ML estimates for known or invented materials (not simulated directly)

crystal; symmetry; functional; remark; result
Ta9Os8AuSn3Sb6; P31m; ML-HSE06; -; predicted VBM–CBM gap 1.17 eV
lithium gallium aluminum selenide (Li2GaAlSe4); #82; ML-HSE06; -; electronic part of the relative permittivity (εel) 4.87
amorphous Ta60Al33La7 oxide; -; ML-r2SCAN+rVV10; a learned potential made the glass; ΔEf -3.14 eV per atom
crystalline Ta3MoN4 on amorphous Al2O3; -; ML-r2SCAN; a learned potential made the glass; unrelaxed work of separation 1.06 J/m²
francium lithium thallium fluoride (Fr2LiTlF6); #225; ML-HSE06; -; predicted VBM–CBM gap 5.08 eV
K2Pt2Si; C2221; ML-r2SCAN; -; resistivity ρ at 300 K 39.2 μΩ-cm
cubic Mg2GeO4(110)/cubic Na2O(110); -; ML-r2SCAN+rVV10 with HSE06 band edges; -; band offset VBM(Mg2GeO4) − VBM(Na2O) -1.81 eV
strontium yttrium tungsten oxide (Sr2YW4O8); #65; ML-HSE06; -; predicted VBM–CBM gap 0.10 eV